Mg2IrPtW12 [Fdd2, #43] by ML-DFT-r2SCAN -> Curie Weiss temperature 49 K
Pb2BiMgTiSbO9 [P3c1, #158] by ML-DFT-HSE06 -> density 7.90 g/cm³
K2PdVOF5 [I4mm, #107] by ML-r2SCAN+U -> net magnetic moment 0.001 μB/atom
ScCrCo4 [I4_1/amd, #141], (100) surface by ML-DFT-r2SCAN -> tensile surface stress averaged over directions 1.45 N/m